Provenance: each value below was estimated by a machine-learned model emulating the named method, and none was calculated or measured. Some random noise has been added.

For a vacancy with three B and one Te on neighbouring lattice sites in diamond cubic Si (Fd-3m), the total neutral-cluster binding energy expected from surrogate HSE06 is about 5.46 eV.
When the TaPt$_2$/Si(001) interface with gallium on the Si sublattice (remark: an idealized interface) is treated with surrogate r²SCAN, the segregation energy (minimum dopant energy over interface sites minus its energy within the semiconductor) is -0.70 eV.
Turning to an interstitial fluorine atom attached to a complex of one vacancy and four C on adjoining lattice sites in Si, the surrogate HSE06 capture energy (drop in energy on adding one neutral interstitial to the neutral cluster) amounts to about 1.5 eV.
Property: pairing energy for neutral pair from neutral constituents (positive means attraction); system: a close oxygen Frenkel pair (v_O–O_i) in HZO (Pc, an ordered alloy); surrogate HSE06 value: 7.4 eV.
What does surrogate HSE06 give for the binding energy (energy cost of separating the pair) for neutral defects of H replacing N complexed with Mn in an interstitial position (H$_{\mathrm{N}}$–Mn$_{\mathrm{i}}$) in h-BN (P6$_3$/mmc)? 4.7 eV.
Entry for the (As_Si + F_i) complex in zincblende SiGe (alloy with ordered site occupancy): surrogate HSE06 binding energy E_b (energy cost of separating the pair) for neutral defects = about 1.57 eV.
We consider Zr on Ge's site next to interstitial O in diamond-cubic Ge (Fd-3m), for which the surrogate HSE06 binding energy of the complex (energy cost of separating the pair) for neutral pair from neutral constituents is 2.06 eV.
This section concerns a single sulfur atom replacing Si at an interface site in the W$_5$Si$_3$/Si(111) stack (remark: an idealized interface), whose interfacial segregation energy in surrogate r²SCAN is -1.65 eV.
According to surrogate HSE06, the E$_b$ for neutral pair from neutral constituents (energy released on pairing) for substitutional Al paired with a Mo interstitial in Si equals about 1.7 eV.
For the binding energy (cost of moving the two defects far apart, all species neutral) for copper on the W sublattice next to one sulfur atom in place of a host Se atom in ML WSe$_2$, the surrogate HSE06 value is 0.3 eV.
For the Ni(111)/tetragonal zirconia-type ZrO$_2$(101) interface with 4.4 atoms of boron per square nanometre (remark: not checked against measurements), the work of separation (relaxed separated slabs minus the joined interface, per unit area, with the impurity on its preferred side) at the surrogate r²SCAN level of theory is 1.9 J m-2.
